Estimates, from a fitted model

# ML-estimated energy gap [electron volts]; ML-estimated formation enthalpy [eV/atom]; ML-estimated Young's modulus E [gigapascals]
KNb3S2O12 | 3.43 -2.3 79
Co4Cu3EuO12 | 0.10 -1.3 245
Cccm BaIn2Se2S2 | 2.87 -1.2 43.5
Sm0.06Gd0.94B4Al3O12 | 7.05 -3.2 227
Zr0.4Ta1.6N3.03O0.12 | 1.54 -1.3 352
BiCoS3 | 0.67 -0.40 63
Rb2P2PbSe7 | 1.86 -0.63 22.6
Sn2VLaP2O11 | 2.43 -2.6 108